To the reader: each result here is what a machine-learned model estimates the named functional would give, not a calculation or measurement. Some random noise has been added.

Based on surrogate HSE06, the pair binding energy (energy of the isolated neutral defects minus that of the neutral pair) for the 1NN complex of substitutional Li on the Te site with an added vanadium atom on top of the layer in monolayer MoTe2 is estimated at 1.0 eV.
Density functional theory with surrogate HSE06 puts the defect binding energy (pair and separate parts all uncharged, positive means bound) for a single Ta adatom captured by the Mo monovacancy in monolayer MoSe2 at about 6.7 eV.
The value we adopt for the surrogate HSE06 defect-defect binding energy of P occupying one N site adjacent to a single Bi atom replacing O in Si2N2O (Cmc21) (remark: all defects neutral) is 0.0 eV.
For a pair of adjacent defects in Cu2O comprising C occupying one O site and one F atom in an interstitial position, the surrogate HSE06 pairing energy (isolated neutral defects minus neutral pair, positive if bound) is 0.2 eV.
Note on Ba substituting for W next to the W vacancy in monolayer WSe2: pairing energy (isolated neutral defects minus neutral pair, positive if bound) with surrogate HSE06 is 1.7 eV.
The surrogate HSE06 functional places the neutral-pair binding energy for the first-neighbour pair formed by a single Si vacancy and Nb occupying one Si site in α-quartz SiO2 at 5.1 eV.
If surrogate HSE06 is used for the O interstitial immediately neighbouring one vanadium atom in an interstitial position in quartz-type GeO2, the resulting defect binding energy (pair and separate parts all uncharged, positive means bound) is 5.8 eV.
System: the first-neighbour pair formed by an adsorbed B atom and an adsorbed Mo atom in monolayer WSe2; functional: surrogate HSE06; pairing energy (isolated neutral defects minus neutral pair, positive if bound): about 2.3 eV.
The surrogate HSE06 result for the binding energy of one Hf atom in an interstitial position immediately neighbouring Co substituting for Zr in Hf0.5Zr0.5O2 in hafnia's polar orthorhombic form, with Hf and Zr in alternate (001) planes (remark: all defects neutral) is 9.1 eV.
When a vacancy on the Zn sublattice with the B_Zn substitutional defect as its nearest neighbour in ZnS (F-43m) is treated with surrogate HSE06, the binding energy (neutral pair relative to its separate neutral parts, positive if bound) is about 3.8 eV.
Density functional theory with surrogate HSE06 puts the pair binding strength (energy by which the neutral pair lies below its separate neutral constituents) for the Nb_i defect paired with the N vacancy at nearest-neighbour distance in wurtzite GaN at about 2.9 eV.
For P occupying one O site as a nearest neighbour of substitutional Sb on the O site in Al2O3 (R-3c), the complex binding energy (sum of the two neutral formation energies minus that of the neutral pair) at the surrogate HSE06 level of theory is about 2.07 eV.
In the surrogate HSE06 description of the Nb_Al substitutional defect next to H at a site normally held by N in wurtzite AlN, the neutral binding energy (referenced to the two isolated neutral defects, positive if pairing is favoured) is 2.6 eV.
